These calculated values have been blurred a little, so none is exact.

We consider P2/c ScNbO4(110) on F-43m TiCoSb(110), for which the approximate r2SCAN+rVV10 with HSE06 band edges conduction offset (film less substrate) is 0.66 eV.
In approximate r2SCAN+rVV10, the work of separation associated with cubic MgO(100) grown on tetragonal Cu2CdSnTe4(001) is about 0.32 J/m².
The approximate HSE06 hybrid DFT data give the transition level above valence band (-2/-3) for an O-on-N substitution neighboring a C-on-Si substitution in beta-silicon nitride (No. 176) (remark: some electrons of C_Si–O_N(-3) may be the host's own) as 4.49 eV.
The approximate r2SCAN+rVV10 with HSE06 band edges data give the valence offset (film less substrate) for the cubic SiGe(110)/orthorhombic CdP2(100) heterointerface as 1.43 eV.
Our approximate r2SCAN meta-GGA estimate of the segregation energy (from the interior of Si0.75Ge0.25) for substitutional Sn on Ge or Si sites at the Si/Si0.75Ge0.25(001) heterointerface (1.66×10¹⁴/cm²) (remark: the alloy is an ordered stand-in) is about 0.0 eV.
For Zr3Nb on an a-HfSiO4 substrate (remark: a learned potential made the glass), the unrelaxed work of separation expected from approximate r2SCAN meta-GGA is about 2.49 J/m².
The approximate HSE06 hybrid DFT data give the transition level above valence band (+4/+3) for a C-on-O substitution in monoclinic hafnium oxide (No. 14) as about 2.51 eV.
When diffusion of O-site N via O vacancies in gallium oxide (No. 12, β-phase, charge state +1) is treated with approximate HSE06 hybrid DFT, the top of the highest hop in which the guest moves is 2.6 eV.
With approximate r2SCAN meta-GGA, the energy relative to the main interface site (as an interstitial, in the interface) for H as an interstitial at the interface of In0.25Ga0.75As on GaAs(001) (1.56×10¹⁴ per cm²) is -0.04 eV.
The approximate HSE06 hybrid DFT result for the binding energy (positive if they attract) (between neutral defects) of Pt on a lattice site neighboring B on a lattice site in silicon is 1.15 eV.
For the binding energy (positive if they attract) (F_O(+1) + v_O(+1) → F_O–v_O(+2)) for the O vacancy neighboring a F-on-O substitution in bixbyite indium oxide (No. 206), the approximate PBE0 value is -0.24 eV.
The value we adopt for the approximate HSE06 hybrid DFT migration barrier (within the (0 0 1) plane) of Au migration by the interstitial mechanism in AlN (P63mc, wurtzite, charge +1) is 1.22 eV.
